Formula; Space group; Theory; Largest magnetic moment from the spin density integrated over an atomic sphere [μB]
Nb3Mn8Ga; P3m1; ML-r²SCAN; 2.94